Surrogate-model predictions

Q: What does ML-estimated r2SCAN give for N_C bound to a nearest-neighbour C vacancy in the +1 charge state in SiC (P63mc) (4H)?
A: The activation energy for migration is 4.42 eV.

Q: What does ML-predicted HSE06 give for N on O's site next to Na on Hf's site in monoclinic HfO2?
A: The binding energy (positive if they attract) (N_O(+4) + Na_Hf(0) → N_O–Na_Hf(+4)) is 3.35 eV.

Q: What does estimated HSE06 give for one Be atom in an interstitial position in the first coordination shell of one Zr atom in place of a host Ga atom in wurtzite GaN (P63mc)?
A: The fixed-charge binding energy (q = +1) is -0.08 eV.

Q: What does estimated HSE06 give for Ga on O's site next to I on O's site in θ-Al2O3?
A: The E_B (neutral) is 3.82 eV.

Task: estimate the surrogate HSE06 result for a single As atom replacing O as a nearest neighbour of the H_i defect in rock-salt MgO (remark: shallow levels aren't counted).
Answer: +1/0 ionization level above the VBM 1.95 eV